Estimates for ideal, clean interfaces

Calculations on TbNiSb(100)/Ca4Al6O13(100) with ML-predicted r2SCAN+rVV10 yield a work of separation of 1.43 J/m².
With ML-predicted r2SCAN+rVV10, we obtain for Ge2ON2(110)/BaCO3(101) a work of separation of 1.21 J/m².
With ML-predicted r2SCAN+rVV10, we obtain for PbS(100)/SnF3(100) a work of separation of 0.24 J/m².
With ML-predicted r2SCAN+rVV10, we obtain for I4/m Ti5Te4(110) on C2/m Ga4GeO8(001) (remark: this method failed a lab check: work of separation) a work of separation of 0.99 J/m².
Calculations on TaAs(001)/SiC2N4(100) with ML-predicted r2SCAN+rVV10 (remark: this method failed a lab check: work of separation) yield a work of separation of 2.63 J/m².
With ML-predicted r2SCAN+rVV10, we obtain for Mo2C(010)/InGaAs2(112) [zincblende (110)] (remark: this method failed a lab check: work of separation) a work of separation of 2.34 J/m².
Calculations on Pnma TiSi(210) on P21/m Nb2Se3(10-1) with ML-predicted r2SCAN+rVV10 yield a work of separation of 0.96 J/m².
Calculations on a Ba(110) coating on NbC(001) with ML-predicted r2SCAN+rVV10 (remark: this method has passed no lab check, and failed one on pairs that react) yield a work of separation of 1.32 J/m².